Estimated by a model fitted to DFT

- I-42m NiSi3P4(100) on C2/m In2Si2O7(110): ML-r²SCAN+rVV10 work of separation 0.7 J/m²
- P-3m1 Co2AlSi2(0001) on Cmce Ga(001): ML-r²SCAN+rVV10 work of separation 1.87 J/m²
- rhombohedral CaSnF₆(01-12) with a hexagonal YSi₂(10-11) overlayer: ML-r²SCAN+rVV10 (remark: this method failed a lab check: work of separation) work of separation 0.75 J/m²
- cubic MgS(100) with a hexagonal Ti₅Si₃(10-10) overlayer: ML-r²SCAN+rVV10 (remark: this method failed a lab check: work of separation) work of separation 1.71 J/m²
- cubic Ti₃AlN(110) with a hexagonal Sc₅Ge₃(10-10) overlayer: ML-r²SCAN+rVV10 work of separation 3.43 J/m²
- tetragonal ZrH₂(112) with a cubic Nb(110) overlayer: ML-r²SCAN+rVV10 work of separation 2.73 J/m²
- P63/mmc Co(0001) on Pnma Co2Si(101): ML-r²SCAN+rVV10 work of separation 4.55 J/m²
- cubic LiF(100) with a tetragonal Pb₂ZrTiO₆(100) [perovskite (110)] overlayer: ML-r²SCAN+rVV10 work of separation 0.5 J/m²
- cubic CsF(110) with an orthorhombic InS(010) overlayer: ML-r²SCAN+rVV10 work of separation 0.23 J/m²
- R-3m NaInS2(10-14) on Fm-3m Li2S(110): ML-r²SCAN+rVV10 work of separation 0.78 J/m²
- tetragonal SrS₂(001) with a cubic Fe₃Si(100) overlayer: ML-r²SCAN+rVV10 (remark: this method failed a lab check: work of separation) work of separation 2.72 J/m²
- tetragonal Mn₂Au(110) with a cubic Nb₃Pt(111) overlayer: ML-r²SCAN+rVV10 work of separation 3.25 J/m²
- cubic NdSb(100) with a tetragonal ZrAl₃(001) overlayer: ML-r²SCAN+rVV10 work of separation 1.46 J/m²
- tetragonal RuIn₃(001) with a hexagonal BaAg₅(0001) overlayer: ML-r²SCAN+rVV10 (remark: this method failed a lab check: work of separation) work of separation 1.7 J/m²
- cubic Si(100) with a tetragonal MnAl(001) overlayer: ML-r²SCAN+rVV10 (remark: this method failed a lab check: work of separation) work of separation 3.92 J/m²
- orthorhombic W₂C(010) with a monoclinic Ta₆S(001) overlayer: ML-r²SCAN+rVV10 work of separation 5.82 J/m²
- I4/mmm In(110) on F-43m AlSb(110): ML-r²SCAN+rVV10 (remark: this method failed a lab check: work of separation) work of separation 0.82 J/m²
- Mo-terminated Mo₃Si(001)/Pd(111) interface: ML-r²SCAN+rVV10 (remark: this method has passed no lab check, and failed one on pairs that react) work of separation 4.15 J/m²
- trigonal ZrSe₂(0001) with a cubic Co(111) overlayer: ML-r²SCAN+rVV10 (remark: this method failed a lab check: work of separation) work of separation 1.18 J/m²
- orthorhombic Ag₂SiO₃(001) with a W(110) [Im-3m] overlayer: ML-r²SCAN+rVV10 (remark: this method failed a lab check: work of separation) work of separation 2.86 J/m²
- hexagonal MoP(10-10) with a cubic NdCd(111) overlayer: ML-r²SCAN+rVV10 work of separation 2.43 J/m²
- cubic Cu₃Au(111) with a hexagonal Tm(0001) overlayer: ML-r²SCAN+rVV10 work of separation 3.36 J/m²
- cubic SrTiO₃(110) with a tetragonal NbTe₄(110) overlayer: ML-r²SCAN+rVV10 (remark: this method failed a lab check: work of separation) work of separation 0.34 J/m²
- orthorhombic ScGe(010) with a hexagonal Dy(0001) overlayer: ML-r²SCAN+rVV10 work of separation 2.08 J/m²